To the reader: each result here is what a machine-learned model estimates the named functional would give, not a calculation or measurement. Some random noise has been added.

Note that the ML-HSE06 binding energy of the complex (neutral pair from neutral constituents, positive means attraction) for the Li–Ta complex (Li_Si–Ta_i) in zinc-blende Si0.5Ge0.5 (chemically ordered alloy) is about 2.1 eV.
ML-r²SCAN | one phosphorus atom in place of a host Si atom at an interface site in the TiB/Si (110) stack (remark: an idealized interface) | segregation energy (dopant energy at the best interface site minus that inside the semiconductor) | about -1.1 eV
For the vacancy-Na pair (V_{B}–Na_{B}) in h-boron nitride (P63/mmc, no. 194), ML-HSE06 gives the pair binding energy (positive means attraction) for neutral pair from neutral constituents as 3.4 eV.
For a system consisting of the Al (001)/TaSi₂ (0001) (C40 structure) interface after the addition of 12.2 atoms/nm² of fluorine (remark: not checked against measurements), the ML-r²SCAN film-substrate work of separation (including relaxation, with the impurity remaining on the surface where it is more stable) is about 0.8 J m-2.
The ML-r²SCAN value of the dopant segregation energy (best interface site relative to the semiconductor interior, negative if the interface is preferred) for a single hydrogen interstitial in the interfacial region of Zr₂Si (relaxed from COD 2310931)/Ge (111) (remark: an idealized interface) is -1.7 eV.
ML-HSE06 complex binding energy (neutral defects, energy released on pairing) for a Ga–Pt defect pair (Ga_{Ge}–Pt_{i}) in zinc blende SiGe (ordered arrangement of the alloy atoms): 1.6 eV.
